Estimates for ideal, clean interfaces

formula  functional  remark  work of separation [J/m²]
P63/mcm Ti5Si3(0001) on Fm-3m CdF2(111)  ML-predicted r2SCAN+rVV10  this method failed a lab check: work of separation  1.92
Im3̄m Mo (100) on P2₁/c XeF₃ (111̄)  ML-predicted r2SCAN+rVV10  this method failed a lab check: work of separation  6.25
Pnma MoO3(100) on Pnnm RuAs2(010)  ML-predicted r2SCAN+rVV10  -  0.86
Pm3̄m YMg (110) on P6₃/mmc NiSb (101̄0)  ML-predicted r2SCAN+rVV10  -  2.38
P6₄22 TaSi₂ (0001) on P6̄m2 LiPd (0001)  ML-predicted r2SCAN+rVV10  -  3.79
P6₃/mmc AlTi₄N₃ (0001) on R3̄m RbHoSe₂ (112̄0)  ML-predicted r2SCAN+rVV10  this method failed a lab check: work of separation  1.71
Pnnm FeSe₂ (001) on Pnma LaRhO₃ (110)  ML-predicted r2SCAN+rVV10  -  1.56
Be(0001) on TaN(10−11) (ε-TaN structure)  ML-predicted r2SCAN+rVV10  this method has passed no lab check, and failed one on pairs that react  3.15